Properties predicted by machine learning for materials that may not exist (not calculations)

ML-r2SCAN meta-GGA run on rhombohedral La₃Ni₈Al [R3m] finished: plasma energy = 2.21 eV
ML-r2SCAN+rVV10 run on Ca3GeTe4 [Cmmm] finished: CBM effective mass = 0.33 m0
ML-r2SCAN+rVV10 run on tetragonal Ir₂Te₅ [P4/ncc], (100)-oriented surface finished: vacuum work function = 4.88 eV
ML-r2SCAN+rVV10 run on Nb(110) on Mo-ended MoC(0001) (tungsten carbide structure) (remark: this method failed a lab check) finished: interface separation energy = 4.95 J m⁻²
ML-r2SCAN meta-GGA run on tetragonal SrO₃ [P4̄2₁m] finished: shear modulus = 35.1 GPa
ML-r2SCAN meta-GGA run on Na3As [P63/mmc], (10-11) surface, from the bulk band edges finished: valence band maximum below the vacuum level = 2.68 eV
ML-r2SCAN meta-GGA run on tetragonal Sr₂Au₄InSi₃ [P4̄m2], (102)-oriented surface finished: surface energy = 0.83 J m⁻²
ML-HSE06 hybrid DFT run on monoclinic MgAu₂F₈ [P2₁/c], (001)-oriented surface, from the bulk band edges finished: valence band maximum below the vacuum level = 10.73 eV
ML-r2SCAN+rVV10 run on C12H8O10P2Nb2 [P-1] finished: CBM effective mass = 6.8 m0
ML-r2SCAN+rVV10 run on non-crystalline 31.6La₂O₃-60.5ZrO₂-7.9BaO (mol%) (remark: a learned potential made the glass) finished: density ρ = 5.81 g/cm³
ML-r2SCAN meta-GGA run on tetragonal YCe₁₅Zr₄ [P4/mmm] finished: predicted band-gap energy = 0.00 eV
ML-r2SCAN meta-GGA run on crystalline Ru₃Nb gate electrode on a-HfO₂, with 4.5 interfacial O atoms per nm² (remark: a learned potential made the glass; this method failed a lab check) finished: Φ_m,eff = 4.55 eV
ML-r2SCAN meta-GGA run on orthorhombic Sr₆MgZn₅Sn₃O₁₈ [Cmc2₁] finished: static dielectric constant ε_0 = 14.5
ML-r2SCAN+rVV10 run on monoclinic Rb₃Mg₃TaS₂Cl₁₁ [C2/m], at 300 K finished: isotopically pure lattice thermal conductivity = 0.66 W/m·K
ML-r2SCAN+rVV10 run on orthorhombic MgZnSeS [Ama2] finished: r2SCAN-BTE orientationally averaged lattice thermal conductivity at room temperature in the isotopically pure limit = 12.2 W/m·K
ML-r2SCAN meta-GGA run on Sr in Ag at 550 K finished: free energy of grain boundary segregation = -0.92 eV
ML-r2SCAN meta-GGA run on crystalline FeVN₂ gate electrode on a-HfSiO₄ (remark: a learned potential made the glass; this method failed a lab check) finished: Φ_m,eff = 4.36 eV
ML-r2SCAN+rVV10 with HSE06 band edges run on film of Pnma YScO₃(110) on P6₃/mmc MoTe₂(0001) finished: E_v(YScO₃) - E_v(MoTe₂) = -1.19 eV
ML-r2SCAN+rVV10 run on Sr-terminated SrHfO₃(010) (orthorhombic perovskite structure)–Fe(110) interface (remark: this method failed a lab check) finished: interface separation energy = 1.24 J m⁻²
ML-HSE06 hybrid DFT run on monoclinic In₄GeS₇ [Pc], (010)-oriented surface, from the bulk band edges finished: valence band maximum below the vacuum level = 6.54 eV
an ML model of a dielectric-dependent hybrid with spin–orbit coupling run on junction between β-(InₓGa₁₋ₓ)₂O₃ (x = 0.125) and β-(AlₓGa₁₋ₓ)₂O₃ (x = 0.625), pseudomorphic on β-Al₀.₇₅Ga₁.₂₅O₃(2̄01) (remark: this method failed a lab check) finished: E_v(β-In₀.₂₅Ga₁.₇₅O₃) - E_v(β-Al₁.₂₅Ga₀.₇₅O₃) = 0.50 eV
ML-r2SCAN meta-GGA run on PdSi on GaAs(001) finished: energy per unit interface area = 0.81 J m⁻²
ML-r2SCAN+rVV10 run on amorphous Si74Mg17P9 oxide (remark: a learned potential made the glass) finished: density ρ = 2.36 g/cm³
ML-r2SCAN with HSE06 band edges run on tetragonal MgZrN₂ [I4₁/amd], Nb substituting for Zr, in the growth that favours it most (remark: further charges may be stable) finished: ΔH_f (E_F = E_VBM + E_g/2) = -0.27 eV